Task: estimate the ML-r²SCAN with HSE06 band edges result for Ga2AsP (001) contacted by Pt7Cu (remark: this method failed a lab check).
Answer: n-type Schottky barrier 1.12 eV

Q: What does ML-r²SCAN+rVV10 give for K2H2Te (C2/c)?
A: The m_e* is 0.63 mₑ.

Task: estimate the ML-r²SCAN with HSE06 band edges result for ErSi on GaN(000-1) (remark: this method failed a lab check; 4f levels left out).
Answer: n-type Schottky barrier 0.72 eV

Q: What does ML-DFT-r2SCAN give for Nb2Pd3O8 (Pbam)?
A: The electronic contribution to the dielectric constant from r2SCAN is 8.3.

Task: estimate the ML-DFT-HSE06 result for FeCaP6 (C2).
Answer: predicted VBM–CBM gap 1.14 eV

Task: estimate the ML-r²SCAN+rVV10 with HSE06 band edges result for a film of rhombohedral Al2O3 (01-12) on orthorhombic NaAlF4 (010).
Answer: E_v(film) - E_v(substrate) 3.08 eV

Task: estimate the ML model of a calculation of effective masses (r²SCAN on HSE06's structure, without spin-orbit coupling) result for In14WO24 (P1).
Answer: average hole effective mass 10.7 mₑ

Task: estimate the ML-r²SCAN+rVV10 result for two-layer CoOCl (remark: this method failed a lab check).
Answer: reversible work of separation per unit interface area 0.244 J/m2

Q: What does ML-r²SCAN+rVV10 give for TaYHfOx glass (Ta:Y:Hf = 78:12:10) (remark: a learned potential made the glass)?
A: The dens. is 7.59 g/cm^3.

Q: What does ML-r²SCAN+rVV10 with HSE06 band edges give for V(110) on AlF3(10−10) (rhombohedral trifluoride structure)?
A: The n-type Schottky barrier is 3.51 eV.

Q: What does ML-DFT-r2SCAN give for amorphous Si92Ti8 oxynitride with 19% N (remark: a learned potential made the glass)?
A: The ΔE_f is -2.50 eV atom⁻¹.

Q: What does ML-DFT-r2SCAN give for CaMnMo2O8 (I-4m2) (remark: without LO-TO splitting)?
A: The highest optical phonon frequency at Γ is 948 1/cm.